Output of a DFT surrogate for real and hypothetical materials (not first-principles results):

ML-r²SCAN with hybrid band edges predicts that a GaN channel with an a-Nb₀.₈Ti₀.₂O₁.₄₆N₀.₆₃ dielectric (remark: a learned potential made the glass; this method failed a lab check) has an electron barrier of 0.16 eV. ML-HSE06 gives SnPb7W4O20 (C2/c) a predicted band gap of 2.72 eV. ML-r2SCAN gives the Lu₃AlO₆ (332) surface (Ia-3) an ionization energy of 5.24 eV. ML-r²SCAN+rVV10 gives glassy B₀.₅₅H₀.₄₅ (1.778 g/cc) (remark: a learned potential made the glass) a formation energy of 0.05 eV/atom. ML-r²SCAN with HSE06 band edges gives an O self-interstitial (Oᵢ) in Pb₃SnO₅ (P2₁) (growth conditions giving the lowest defect formation energy) (remark: further charges may be stable) a formation energy with Fermi level in mid gap of 1.19 eV. ML-r2SCAN gives melt-quenched amorphous Zr₇₇Ca₁₃Ta₅P₅ (remark: a learned potential made the glass) a density of 5.91 g/cm³. an ML model of a learned potential predicts that amorphous Si46Ti32Mg22 oxide has a density of 2.93 g/cm³. ML-r2SCAN predicts that glassy SiO₂-TiO₂-P₂O₅-MgO (molar ratio 78.6:16.3:2:3.1) (remark: a learned potential made the glass) has a static dielectric constant of 4.99. ML-HSE06 gives a vanadium atom occupying a Sn lattice site in strontium tin oxide (I4/mcm) (remark: further charges may be stable) a transition level above valence band (0/-1) of 2.99 eV. ML-r²SCAN+rVV10 predicts that Zn(HSeO₃)₂·2H₂O (P2₁/c) has an energy of formation of -1.04 eV/atom. ML-RPBE gives the (100) surface of YInGe (Cmcm) an adsorption energy of O by RPBE of -1.24 eV. ML-r²SCAN+rVV10 predicts that CsHgAmSe₃ (Pm) has a bulk modulus of 26.5 GPa.